Estimates, from a fitted model

Columns: ML-estimated direct bandgap [eV]; ML-estimated heat of formation [eV/atom]; ML-estimated thermal expansion coefficient [10⁻⁶/K]; ML-estimated Young's modulus [GPa]
Na2CoO2 2.7, -1.50, 22.1, 72
MnTe₂Br₆ 2.0, -0.58, 26.9, 18.3
phosphorus trifluoride (PF₃) 8.2, -2.43, 35.9, 9.2
SnP₂ 1.2, -0.13, 12.4, 83
Hg0.12Sr0.88SiO3 (Pm-3m) 4.7, -3.14, 10.1, 220
Al4Y5GaAs10 1.5, -1.04, 10.6, 92
SrTe₂H₁₄ 3.5, -0.01, 26.7, 16.3
Li₂.₁As₀.₇₇Se₀.₂₃ (Fm-3m) 2.1, -0.90, 25.5, 72
Cs3Bi2F9 6.0, -2.67, 28.6, 30.0
O₃H₁₈N₃Bi₂I₉ 2.5, -0.55, 28.4, 16.3
rubidium zirconate (Rb₂ZrO₃) 5.3, -2.76, 18.8, 58
Si₀.₀₄₆B₀.₁₈₉Ge₀.₇₅₆Sn₀.₀₀₉ 1.0, 0.06, 8.7, 136
CuK₂As 1.8, -0.41, 35.9, 26.6
K₂GeSe₃ 2.5, -1.01, 28.4, 21.1